Rb3NaTiO4 [P21/c], (001) surface, from the bulk band edges by ML-r²SCAN → ionization potential 3.69 eV